tetragonal VRh8(411) surface in No. 139
functional: ML-r²SCAN
E_vac − EF: 4.76 eV

Ag2Au4Sn3 in C2/m
functional: ML-r²SCAN
unscreened plasma frequency: 5.88 eV

In0.625Ga0.375As0.9375P0.0625/CdSe on GaSb(001)
functional: ML-HSE06+SOC
remark: this method failed a lab check
conduction-band offset (CdSe minus In0.625Ga0.375As0.9375P0.0625): 0.25 eV

tetragonal LaIrSi in No. 129
functional: ML-r²SCAN+rVV10
shear modulus G: 47.6 GPa

amorphous Al2O3 with a crystalline ZrTiN2 metal gate
functional: ML-r²SCAN
remark: a learned potential made the glass; this method failed a lab check
effective gate work function φm,eff: 3.21 eV

tetragonal Y9SbPdSeS5 in No. 115
functional: ML-r²SCAN+rVV10
bulk modulus: 86 GPa

TaFe15Sb4 in P4/mmm, (100) surface
functional: ML-r²SCAN
O adsorption energy (r2SCAN): -1.58 eV

orthorhombic CuZr2N3 in No. 62, Zr on the N site (Zr_N)
functional: ML-HSE
remark: further charges may be stable
(0/-1) level relative to the valence band maximum: 1.37 eV